Values estimated by a neural network for materials that may not exist (not simulated directly):

ML-r²SCAN+rVV10 predicts that monoclinic Ta2Nb6Tl3CrSe19 in C2, #5 has a Debye temperature of 186 K. ML-r²SCAN+rVV10 gives monoclinic W2Ga3 in C2/m, #12 a Debye temperature of 361 K. ML-r2SCAN gives rhombohedral Hf4AlC2P in R-3m, #166 a Debye temperature of 440 K. ML-r²SCAN+rVV10 predicts that orthorhombic TbHgS2 in Pmc21, #26 has a Debye temperature of 217 K. ML-r2SCAN predicts that Ni2OSe in Cmc21 has a Debye temperature of 285 K. ML-r2SCAN gives Ta3Fe6NiMo6Ir in Pmmm a Debye temperature of 404 K. ML-r2SCAN gives orthorhombic Y2VSi4Ni3Ru4 in Pmmm, #47 a Debye temperature of 496 K. ML-r2SCAN predicts that ScCo3Ga2 in P6/mmm has a Debye temperature of 408 K.